| Formula | Space group | Case | Method | Remark | Result |
|---|---|---|---|---|---|
| Li27Al14Fe6Co8Sn15 | I4/m | - | ML-DFT-r2SCAN | - | plasma frequency 1.94 eV |
| BiTaO4 | P-1 | interstitial Cu | an ML model of the study of a defect (r2SCAN, against HSE06's band edges) | further charges may be stable | defect's formation energy in mid-gap, under the growth that favours it 1.42 eV |
| amorphous SiO<sub>2</sub>/HfO<sub>2</sub> with a mixed-oxide dipole layer (75% Tb, 25% B) | - | - | ML-DFT-r2SCAN | a learned potential made the glass; this method failed a lab check; the HfO2 is largely crystalline | threshold shift -0.330 V |
| Li1 S4 V1 W1 | P2/m, no. 10 | temperature: 300 | ML-r2SCAN+rVV10 | - | mean lattice thermal conductivity with one isotope of each element at 300 K by the Boltzmann equation in r2SCAN 15.1 W/(m K) |